Calculated results with some random noise added

formula & space group & system & functional & remark & result \\
\hline
2H-molybdenum disulphide & - & complex formed by oxygen incorporated on the sulfur sublattice and a molybdenum monovacancy (OS–VMo) & approximate HSE & - & binding energy of the complex (positive if bound) for O_S (q = 0) + V_Mo (q = -1) ⇌ (O_S-V_Mo) (q = -1) 0.63 eV \\
beta-silicon nitride & - & complex formed by germanium incorporated on the silicon sublattice and germanium incorporated on the silicon sublattice (GeSi–GeSi) & approximate HSE & Ge_Si–Ge_Si(-4) has rearranged away from the named sites; Ge_Si–Ge_Si(-4) may not be converged; some electrons of Ge_Si–Ge_Si(-4) may be the host's own & charge-state transition level (-2/-4) referenced to the VBM 5.16 eV \\
zircon-type hafnium silicate & - & complex formed by aluminum incorporated on the silicon sublattice and a silicon-on-hafnium antisite defect (AlSi–SiHf) & approximate HSE & Al_Si–Si_Hf(+1) can rearrange into a lower defect; Al_Si–Si_Hf can rearrange into a lower defect; the host may rearrange around Al_Si–Si_Hf(+1) & charge-state transition level (+1/0) under the CBM 7.07 eV \\
alpha-aluminum oxide & R-3c & complex formed by carbon incorporated on the oxygen sublattice and chlorine incorporated on the oxygen sublattice (CO–ClO) & approximate HSE & C_O–Cl_O(+7) has rearranged away from the named sites; C_O–Cl_O(+7) may not be converged; C_O–Cl_O(+5) may not be converged; the host may rearrange around C_O–Cl_O(+5); the host may rearrange around C_O–Cl_O(+7) & charge-state transition level (+7/+5) referenced to the VBM 0.61 eV \\
monoclinic gallium(III) oxide & - & complex formed by iron incorporated on the gallium sublattice and magnesium incorporated on the gallium sublattice (FeGa–MgGa) & approximate HSE & - & binding energy of the complex (positive if bound) for Fe_Ga (q = 0) + Mg_Ga (q = -1) ⇌ (Fe_Ga-Mg_Ga) (q = -1) 0.13 eV \\
A-type lanthana & - & complex formed by nitrogen incorporated on the oxygen sublattice and a lanthanum monovacancy (NO–VLa) & approximate HSE & - & binding energy of the complex (positive if bound) for N_O (q = 0) + V_La (q = -3) ⇌ (N_O-V_La) (q = -3) 0.17 eV \\
GaP (gallium phosphide) & - & complex formed by cadmium incorporated on the gallium sublattice and a gallium monovacancy (CdGa–VGa) & approximate HSE & Cd_Ga–v_Ga can rearrange into a lower defect; v_Ga can rearrange into a lower defect & binding energy of the complex (positive if bound) for Cd_Ga (q = -1) + V_Ga (q = -3) ⇌ (Cd_Ga-V_Ga) (q = -4) -0.73 eV \\
hexagonal boron nitride & P63/mmc & W_i diffusion, 2+ charge state, unpaired electrons: 2 & approximate r²SCAN & - & (0 0 1) in-plane migration barrier 1.9 eV \\
m-hafnia & - & complex formed by fluorine incorporated on the oxygen sublattice and tin incorporated on the hafnium sublattice (FO–SnHf) & approximate HSE & - & binding energy of the complex (positive if bound) for F_O (q = +1) + Sn_Hf (q = 0) ⇌ (F_O-Sn_Hf) (q = +1) 0.18 eV \\
rhombohedral LAO & - & complex formed by calcium incorporated on the lanthanum sublattice and magnesium incorporated on the aluminum sublattice (CaLa–MgAl) & approximate HSE & - & binding energy of the complex (positive if bound) for Ca_La (q = -1) + Mg_Al (q = -1) ⇌ (Ca_La-Mg_Al) (q = -2) -0.12 eV \\
4H-silicon carbide & - & complex formed by titanium incorporated on the silicon sublattice and a carbon monovacancy (TiSi–VC) & approximate HSE & - & charge-state transition level (0/-1) referenced to the VBM 1.9 eV \\
baddeleyite (zirconium dioxide) & - & complex formed by chlorine incorporated on the oxygen sublattice and hafnium incorporated on the zirconium sublattice (ClO–HfZr) & approximate HSE & - & binding energy of the complex (positive if bound) for neutral defects 0.26 eV \\
Si (silicon) & - & complex formed by substitutional boron and the iron interstitial (B_Si–Fe_i) & approximate HSE & - & binding energy of the complex (positive if bound) for B_Si (q = -1) + Fe_i (q = +1) ⇌ (B_Si-Fe_i) (q = 0) 0.83 eV \\
fluorite calcium fluoride & - & complex formed by oxygen incorporated on the fluorine sublattice and a calcium monovacancy (OF–VCa) & approximate HSE & O_F–v_Ca(-3) may not be converged; O_F–v_Ca can rearrange into a lower defect & charge-state transition level (-2/-3) referenced to the VBM 5.87 eV \\
ZnTe (zinc telluride) & - & complex formed by chlorine incorporated on the tellurium sublattice and a tellurium monovacancy (ClTe–VTe) & approximate HSE & Cl_Te–v_Te(0) can rearrange into a lower defect; the host may rearrange around Cl_Te–v_Te(0); v_Te can rearrange into a lower defect & binding energy of the complex (positive if bound) for neutral defects 1.23 eV \\
cubic diamond (carbon) & - & complex formed by substitutional aluminum and substitutional silicon (AlC–SiC) & approximate HSE & - & binding energy of the complex (positive if bound) for Al_C (q = -1) + Si_C (q = 0) ⇌ (Al_C-Si_C) (q = -1) -3.89 eV \\
ZnO (zinc oxide) & - & Ni_i diffusion, 2+ charge state, unpaired electrons: 2 & approximate r²SCAN & - & (0 0 1) in-plane migration barrier 1.13 eV \\
HfZrO4 (HZO) & Pc & complex formed by gallium incorporated on the hafnium sublattice and titanium incorporated on the hafnium sublattice (GaHf–TiHf), modeled as an ordered alloy & approximate HSE & - & charge-state transition level (0/-1) referenced to the VBM 0.94 eV \\
GaN (gallium nitride) & - & complex formed by carbon incorporated on the gallium sublattice and a nitrogen monovacancy (CGa–VN) & approximate HSE & C_Ga–v_N can rearrange into a lower defect & binding energy of the complex (positive if bound) for C_Ga (q = +1) + V_N (q = +1) ⇌ (C_Ga-V_N) (q = +2) 1.44 eV \\
Au & Fm-3m & W migration by the vacancy mechanism, fcc, on Au's site, paired with a vacancy of Au & approximate r²SCAN & - & three-dimensional migration energy 1.53 eV \\
bixbyite yttria & - & complex formed by silicon incorporated on the yttrium sublattice and silicon incorporated on the yttrium sublattice (SiY–SiY) & approximate HSE & the host may rearrange around Si_Y–Si_Y(+4) & charge-state transition level (+4/+3) referenced to the VBM 0.09 eV \\
ZnSe (zinc selenide) & - & As_i diffusion, 1- charge state & approximate HSE & In r2SCAN, at the highest saddle, a mostly filled level lies 0.18 eV above the host's conduction edge, so with that method's gap the defect may not hold this charge there & three-dimensional migration energy 0.96 eV \\
diamond-cubic Ge & Fd-3m & In on Ge's site next to a vacancy of Ge & approximate HSE & - & binding energy of the complex (positive if bound) for In_Ge (q = -1) + V_Ge (q = 0) ⇌ (In_Ge-V_Ge) (q = -1) 1.49 eV \\
MgO (magnesium oxide) & - & complex formed by fluorine incorporated on the oxygen sublattice and titanium incorporated on the magnesium sublattice (FO–TiMg) & approximate HSE & - & binding energy of the complex (positive if bound) for EF at midgap -0.65 eV \\